Machine-learning estimates, not calculations

* NbSe$_2$ (0001) (P6$_3$/mmc) grown on Ti$_2$C (110) (Fd$\bar{3}$m): ML-r²SCAN+rVV10 work of separation 2.67 J/m²